## BiOF(001) with a SnS(100) overlayer
ML-r2SCAN+rVV10 with HSE06 band edges results
valence band offset (SnS relative to BiOF): 2.98 eV

## Mo8Hg2C7 in P3m1, (11-20) surface
ML-r²SCAN results
work function φ: 4.36 eV

## glassy SiO₂–MgO–TiO₂ (52 mol% SiO₂, 42 mol% MgO, 6 mol% TiO₂)
ML-r2SCAN+rVV10 results
remark: a learned potential made the glass
density: 2.78 g/cm3

## yttrium sulfide YS₃ in P4̄2₁m, tetragonal, (100) surface plane, from the bulk band edges
ML-r²SCAN results
ionisation energy: 5.77 eV

## CaCo on an a-ZrO₂ substrate, with 2 interfacial O atoms per nm²
ML-r²SCAN results
remark: a learned potential made the glass
unrelaxed work of separation: 3.16 J m-2

## CaPb3W4O16 in P-4, (110) surface
an ML model of the study of adsorption in HSE06+D4 (starting from r2SCAN's structures) results
HSE06-D4 adsorption energy of OH: 1.98 eV

## gadolinium bismuth telluride GdBiTe₃ in P2₁/m, monoclinic
ML-r2SCAN and r2SCAN+rVV10 results
low-frequency dielectric constant: 26.9

## hafnium cesium nitride Hf₂CsN in Immm, orthorhombic, (105) surface plane
ML-r²SCAN results
work function φ: 2.32 eV

## Sr₅Ge₂O₉ in P321, trigonal
ML-r²SCAN results
average electron effective mass: 0.43 m_e

## La6Ga3As3Ru4 in Aem2
ML-r²SCAN results
plasma frequency ωp: 1.85 eV

## NbGaZn intermetallic in Fdd2, orthorhombic
ML-r2SCAN+rVV10 results
shear modulus μ: 93 GPa

## Cs₂UBr₃Cl₂O in P1, triclinic
ML-r2SCAN+U results
predicted energy gap: 2.29 eV

## SnF₃(100) with a Ti₅Te₄(110) overlayer
ML-r2SCAN+rVV10 with HSE06 band edges results
remark: this method failed a lab check
electron Schottky barrier: 0.62 eV

## 1L-arsenene on a Co(0001) electrode
ML-r2SCAN+rVV10 results
unrelaxed work of separation W_sep: 1.54 J m-2

## magnesium mercury cadmium selenide Mg₂HgCdSe₄ in Pmn2₁, orthorhombic
ML-HSE06 results
predicted energy gap: 2.07 eV

## CsLaTe4 in P4/nbm
ML-r2SCAN+rVV10 and PBEsol results
low-frequency dielectric constant: 13.1

## C7H10N6O8 in C2/c, N vacancy
ML-HSE06 results
remark: further charges may be stable
E(1+/0) - E_VBM: 1.69 eV

## alumotantite (AlTaO₄), antisite Al on the Ta sublattice
ML-HSE06 results
remark: further charges may be stable
E(0/1-) - E_VBM: 0.95 eV

## barium yttrium arsenide Ba₃Y₃As₅ in R3̄c, rhombohedral, Te replacing As, Δμ at the growth limit of lowest defect ΔHf
ML-r2SCAN+rVV10 with HSE06 band edges results
remark: further charges may be stable
formation energy for EF in the middle of the band gap: -0.03 eV

## Ti in P6₃/mmc, hexagonal, calcium dissolved at low concentration
ML-r²SCAN results
impurity solution energy relative to its pure element: 2.17 eV

## lutetium plutonium scandium selenide Lu₆PuSc₂Se₁₄ in C2/c, monoclinic
ML-r2SCAN+rVV10 results
low-frequency dielectric constant: 17.6

## barium aluminum germanide Ba₃Al₂Ge₂ in Immm, orthorhombic
ML-r²SCAN results
plasma frequency ωp: 2.03 eV

## CaCu₇Sb₁₆As₇(210) in Pm3̄m, cubic
an ML model of the study of adsorption in HSE06+D4 (starting from r2SCAN's structures) results
H adsorption energy (HSE06+D4): -0.13 eV

## AgNbO₃/Pb₀.₅Ca₀.₅SnO₃ heterojunction on a (001) La₀.₅Bi₀.₅ScO₃ substrate
an ML model of a dielectric-dependent hybrid + SOC results
remark: this method failed a lab check
conduction band offset (Ca₀.₅Pb₀.₅SnO₃ relative to AgNbO₃): 1.10 eV